Estimates for ideal, clean interfaces

Pm-3n V3Si(110) on Pm-3m MgAu(110)
functional: ML-predicted r2SCAN+rVV10
work of separation: 2.9 J/m2